In0.5625Al0.375Ga0.0625As/Hg0.4375Cd0.4375Mg0.125S0.6875Se0.125Te0.1875 on Si0.75Ge0.25(110) was studied in ML-HSE06+SOC (remark: this method failed a lab check), where its valence band lineup (In₀.₅₆₂₅Al₀.₃₇₅Ga₀.₀₆₂₅As measured from Hg₀.₄₃₇₅Cd₀.₄₃₇₅Mg₀.₁₂₅S₀.₆₈₇₅Se₀.₁₂₅Te₀.₁₈₇₅) equals 0.46 eV.
YNi₄Cd [No. 216] was studied in ML-DFT (r2SCAN), where its shear modulus equals 66 GPa.
Cmcm TaB(111) deposited on Ia-3 Tm₂O₃(110) was studied in ML-r2SCAN+rVV10 (remark: this method failed a lab check), where its work of separation W_sep equals 1.89 J/m2.
Within ML-DFT (r2SCAN), TiV2Si2 [P4/mbm] is found to have a compression modulus of 175 GPa.
C2/c Ba₂ZnO₃(010) contacted by P6₃/mmc Ti(0001) was studied in ML-r2SCAN+rVV10 with HSE06 band edges (remark: this method failed a lab check), where its n-type barrier height equals 1.36 eV.
The (010) face of AcPO₄ [No. 13] was studied in ML-r2SCAN+rVV10, where its VBM depth below vacuum equals 6.88 eV.
R-3m Bi4Se3(0001) on P63/m Si3N4(10-10) was studied in ML-r2SCAN+rVV10 (remark: this method failed a lab check), where its work of separation W_sep equals 0.95 J/m2.
Within ML-r2SCAN+rVV10, SrIr2O5 [C2/m] is found to have an estimated bandgap energy of 0.00 eV.
Mg3AgSb3 [I4/m] was studied in ML-DFT (r2SCAN) (remark: without LO-TO splitting), where its top zone-centre optical mode equals 229 cm^-1.
an amorphous SiO₂/HfO₂ gate stack with 75% Th–25% In oxide dipole layer was studied in ML-DFT (r2SCAN) (remark: a learned potential made the glass; this method failed a lab check; the HfO2 is largely crystalline), where its Vt shift equals -0.303 V.
Within ML-RPBE, the (312) face of Al₂GeO₅ [No. 44] is found to have an oxygen adsorption energy calculated with the RPBE functional of 2.56 eV.
Within ML-r2SCAN+rVV10, Os(0001)/La₂O₃(0001) (remark: this method failed a lab check) is found to have a work of separation W_sep of 1.27 J/m2.